# Approximate values from a learned model for materials that may not exist (not calculations)

## Sc11W12SbO48 [P2/m]
ML-r²SCAN+U results
bulk modulus B_0: 216 GPa

## Rb2S5Si2(310) surface [C2/c, #15]
ML-r²SCAN+rVV10 results
ionisation energy: 5.3 eV

## CsSb(SO4)2 [P212121]
ML-r2SCAN results
hole mass: 9 mₑ

## O4SrV [I4_1/a, #88], scandium-for-strontium substitution
an ML model of the study of a defect (r²SCAN, against HSE06's band edges) results
remark: further charges may be stable
formation energy of the defect with the Fermi level at mid-gap, under growth conditions that favour it: 0.8 eV

## a-SiO2/a-HfO2 interface with Po–V oxide interlayer (cation ratio 75:25)
ML-r2SCAN results
remark: a learned potential made the glass; this method failed a lab check; the HfO2 is largely crystalline
threshold voltage shift: -0.86 V

## BaMn4O8 [I4/m]
ML-HSE06 results
predicted E_g: 0.1 eV

## Bi3ClSe2Te3 [Pnma, #62]
ML-r²SCAN+rVV10 results
remark: without LO-TO splitting
highest phonon wavenumber at q = 0 (without LO–TO splitting): 203 cm^-1

## GaSc3Te2 [C2/c, #15], neutral vacant tellurium site, Te-rich
ML-r²SCAN+rVV10 results
E_f: 4.2 eV

## ClH15Mn12O3S [C2, #5]
ML-r²SCAN+rVV10 results
average electron effective mass: 1.7 mₑ

## Ag9Au10Bi10Cu6 [P4/nmm, #129]
ML-r2SCAN results
plasma frequency: 4.4 eV

## Se2SnSr(10-14) surface [R-3m, #166]
ML-r²SCAN+rVV10 results
ionisation energy: 4.1 eV

## tantalum nitride (10-11) (P-62m) contact to cubic bismuth orthosilicate (110)
ML-r²SCAN+rVV10 with HSE06 band edges results
remark: this method failed a lab check
φ_Bn: 2.0 eV